Estimates for ideal, clean interfaces

- CuZn(110)/Ti-terminated 211 MAX-structured Ti2AlN(0001) stack: surrogate r2SCAN+rVV10 (remark: this method has passed no lab check, and failed one on pairs that react) work of separation 4.18 J/m²
- cubic Cu(111)/cubic ScSe(100): surrogate r2SCAN+rVV10 work of separation 1.53 J/m²
- hexagonal NdGa2(10-11)/orthorhombic LaYO3(100): surrogate r2SCAN+rVV10 (remark: this method failed a lab check: work of separation) work of separation 1.53 J/m²
- orthorhombic Ti6Ge5(010)/tetragonal MoSi2(101): surrogate r2SCAN+rVV10 work of separation 3.2 J/m²
- P63/mmc Ti3Al(10-10) on I4/mcm TiSb2(112): surrogate r2SCAN+rVV10 work of separation 3.26 J/m²
- orthorhombic NiGe(001)/TiO2(101) [I41/amd]: surrogate r2SCAN+rVV10 (remark: this method failed a lab check: work of separation) work of separation 0.62 J/m²
- orthorhombic SrNbO3(010)/monoclinic Ni3Sn4(001): surrogate r2SCAN+rVV10 work of separation 1.76 J/m²
- rhombohedral LiPb(10-11)/tetragonal Hf3Ge2(100): surrogate r2SCAN+rVV10 work of separation 2.21 J/m²
- tetragonal NdOCl(001)/cubic CeO2(111): surrogate r2SCAN+rVV10 work of separation 0.41 J/m²
- Cd(0001)/tungsten carbide-structured MoC(10−11) stack: surrogate r2SCAN+rVV10 (remark: this method has passed no lab check, and failed one on pairs that react) work of separation 2 J/m²
- Al3Sc(111)/anti-anatase-structured Mo2N(101) stack: surrogate r2SCAN+rVV10 (remark: this method has passed no lab check, and failed one on pairs that react) work of separation 3.22 J/m²
- Pm-3m PrCd(100) on R-3m PtCoO2(0001): surrogate r2SCAN+rVV10 work of separation 5.23 J/m²
- monoclinic TaTe2(20-1)/hexagonal CuS(0001): surrogate r2SCAN+rVV10 work of separation 0.94 J/m²
- cubic Mo3Ge(110)/tetragonal Mo3B2(201): surrogate r2SCAN+rVV10 work of separation 4.76 J/m²
- Fm-3m Yb(100) on Fm-3m RbF(100): surrogate r2SCAN+rVV10 (remark: this method failed a lab check: work of separation) work of separation 0.62 J/m²
- SiO2(101) [I-42d]/rhombohedral RhF3(0001): surrogate r2SCAN+rVV10 work of separation 2.25 J/m²
- cubic Cu(110)/SiO2(100) [I-42d]: surrogate r2SCAN+rVV10 (remark: this method failed a lab check: work of separation) work of separation 1.95 J/m²
- Fm-3m Pd(110) on Im-3m Mo(100): surrogate r2SCAN+rVV10 work of separation 5.22 J/m²
- Fe(110)/orthorhombic perovskite-structured YAlO3(001) stack: surrogate r2SCAN+rVV10 (remark: this method failed a lab check: a work of adhesion's change between two substrates) work of separation 1.78 J/m²
- hexagonal TaSi2(0001)/cubic Pd(111): surrogate r2SCAN+rVV10 work of separation 5.07 J/m²
- Pm-3m Cu3Au(100) on Fm-3m Cs2SnCl6(100): surrogate r2SCAN+rVV10 (remark: this method failed a lab check: work of separation) work of separation 0.29 J/m²
- Os(0001)/orthorhombic perovskite-structured YAlO3(100) stack: surrogate r2SCAN+rVV10 (remark: this method failed a lab check: a work of adhesion's change between two substrates) work of separation 1.43 J/m²
- cubic NdPt2(110)/rhombohedral LaAlO3(11-20): surrogate r2SCAN+rVV10 (remark: this method failed a lab check: work of separation) work of separation 2.14 J/m²
- tetragonal Ti5Te4(110)/cubic CoSi2(110): surrogate r2SCAN+rVV10 work of separation 1.43 J/m²
- trigonal BaMg2Sb2(0001)/tetragonal BaTiO3(100): surrogate r2SCAN+rVV10 work of separation 1.37 J/m²
- P42/mnm IrO2(100) on Pm-3m KHgF3(110): surrogate r2SCAN+rVV10 (remark: this method failed a lab check: work of separation) work of separation 1.77 J/m²
- tetragonal IrO2(100)/tetragonal AlGaAs2(112) [zincblende (110)]: surrogate r2SCAN+rVV10 (remark: this method failed a lab check: work of separation) work of separation 2.11 J/m²
- tetragonal Mo5Ge3(110)/rhombohedral HgIn(01-12): surrogate r2SCAN+rVV10 work of separation 2.22 J/m²
- Fd-3m HfW2(111) on Fm-3m HfO2(111): surrogate r2SCAN+rVV10 (remark: this method failed a lab check: work of separation) work of separation 2.09 J/m²
- Pm-3m MgPd(111) on Fd-3m YNi2(111): surrogate r2SCAN+rVV10 work of separation 2.87 J/m²
- TiAl(101) on Mo-ended Mo3Si(110) (A15 structure): surrogate r2SCAN+rVV10 (remark: this method has passed no lab check, and failed one on pairs that react) work of separation 4.19 J/m²
- cubic Au(100)/tetragonal Li2CN2(100): surrogate r2SCAN+rVV10 (remark: this method failed a lab check: work of separation) work of separation 0.62 J/m²